Estimates, from a fitted model

For each compound: ML-estimated formation enthalpy [eV/atom]; ML-estimated mean atomic volume [Å³]
La1.74Y0.26O3: -3.76 17.4
TlHg3P2Cl3: -0.57 25
AlIO: -2.20 23
Dy3O4: -3.85 15.1
K2NiBr4: -1.45 32
AlNiSiO4F: -2.87 9.9
Cs2PbIBr5 (Fm-3m): -1.28 39
Nb3.23Ni9.77: -0.32 12.3
Li3MoN3: -0.70 11.5
YS2: -2.00 20
LuH3O3: -2.07 8.5
CaIn3: -0.41 26
MoBa2Se5: -1.35 29
Y5N4: -1.71 16.4
Nb2Si: -0.61 16.3
Rb3DyBr6: -2.11 39
YbCl (I41/amd): -2.06 27
LuBr3: -2.12 33
Ag3SiS3: -0.40 20
Na3BH6: -0.30 11.6
MoCu3: 0.16 12.8
In21Ag8: -0.04 23
La3N8: -0.68 15.2
Na2DyI2O6H: -1.66 15.8